Machine-learned estimates follow: all values approximate what the named method would give, and none is a calculation or measurement. Some random noise has been added.

When TaN-terminated TaN(0001) (ε-TaN type) covered first with Cl at a coverage of 1/4 ML and then with Na(110) (remark: this method has passed no lab check, and failed one on pairs that react) is treated with estimated r2SCAN+rVV10, the relaxed work of separation is 1.91 J/m^2.
The estimated r2SCAN+rVV10 data give the work of separation (relaxed separated slabs minus the joined interface, per unit area, with the impurity on its preferred side) for the Sc(0001)/CrB-type VB(111) junction incorporating S at 6.9 atoms per nm² (remark: this method has passed no lab check, and failed one on pairs that react) as about 3.7 J/m^2.
Estimated r2SCAN puts the relaxed interfacial work of separation for the interface between Ni(001) and Ta-terminated TaN(0001) (ε-TaN type) containing 5.4e14 atoms/cm² of C (remark: not checked against measurements) at 5.2 J/m^2.
Based on estimated r2SCAN+rVV10, the relaxed separation energy per unit area for an overlayer of Ni(111) on spinel-type MgGa2O4(001) with 13.0 atoms/nm² of O at the buried interface (remark: this method failed a lab check: a work of adhesion's change between two substrates) is estimated at about 0.4 J/m^2.
Property: relaxed work of separation; system: a layer of Rh(001) on a substrate of zircon-type ScPO4(100) with an amount of Mg equivalent to 0.88 ML sandwiched between them (remark: this method failed a lab check: a work of adhesion's change between two substrates); estimated r2SCAN+rVV10 value: 1.27 J/m^2.
